# A fitted model's guesses for materials that may not exist

- NbPdAuAl [F-43m, #216]: ML-r²SCAN predicted band gap E_g 0.00 eV
- InAs [F-43m, #216], (110)-oriented surface: ML-RPBE DFT (RPBE) adsorption energy for C* 4.48 eV
- U2RhN2 [I4/mmm, #139]: ML-r²SCAN formation energy from the elements -1.38 eV atom⁻¹
- film of PtAl2 on GaSb (100): ML-r2SCAN with HSE06 band edges (remark: this method failed a lab check) Schottky barrier to the conduction band 0.39 eV
- amorphous Pd38Ti33Si24Ta5 oxide: ML-r2SCAN+rVV10 (remark: a learned potential made the glass) ρ 4.46 g/cm^3
- Zn2Cd2Ge3Se10 [C2/m, #12], (001)-oriented surface: an ML model of the study of adsorption in HSE06 (starting from r2SCAN+rVV10's structures) hydrogen adsorption energy calculated with the HSE06 hybrid functional 0.91 eV
- Tc3Ge [C2/m, #12], (001)-oriented surface: ML-PBEsol surface energy σ 2.01 J m-2
- RbK2TbV2O8 [P-3m1, #164], (0001)-oriented surface, from the bulk band edges: ML-r2SCAN+rVV10 (remark: 4f levels left out) ionization energy 6.39 eV
- film of CuS2 on ZnO (10-10): ML-r2SCAN with HSE06 band edges (remark: this method failed a lab check) Schottky barrier to the conduction band 0.57 eV
- monolayer BiOI on Ta(100): ML-r2SCAN+rVV10 with HSE06 band edges (remark: this method failed a lab check) Schottky barrier to the conduction band -0.71 eV
- Ba2Pd5Si2 [P4/mmm, #123], (001)-oriented surface: ML-r²SCAN vacuum work function 1.56 eV
- Cs8Hf3SiSe2S4O6 [Pm]: ML-r2SCAN+rVV10 modulus of rigidity 12.3 GPa
- CeHoBi4Sb2 [P2/c, #13]: ML-r2SCAN+rVV10 modulus of rigidity 24.4 GPa
- interface between Sb (0001) and Mn5Si3-structured Ti5Si3 (10−10): ML-r2SCAN+rVV10 (remark: this method failed a lab check) work of interfacial separation per unit area 1.42 J m-2
- Mg3HgS4 [P-43m], (100) surface: ML-RPBE DFT (RPBE) adsorption energy for N* 2.07 eV
- La2Zn5Ge [Cmcm, #63]: ML-r²SCAN modulus of rigidity 45.8 GPa